Task: estimate the ML-r²SCAN result for Cu<sub>2</sub>ZnGeTeSe<sub>3</sub> in Cm, No. 8.
Answer: electronic polarisability 34.2 Å³ per formula unit

Q: What does ML-HSE06 give for Ba<sub>2</sub>SrNi<sub>3</sub>N<sub>3</sub>F<sub>3</sub> in P1, No. 1?
A: The electronic polarisability is 25.0 Å³ per formula unit.

Task: estimate the ML-r²SCAN result for mückeite (CuNiBiS<sub>3</sub>).
Answer: electronic polarisability 22.7 Å³ per formula unit

Q: What does ML-r²SCAN+U give for ScCoSO<sub>6</sub> in P312, No. 149?
A: The electronic polarisability is 11.3 Å³ per formula unit.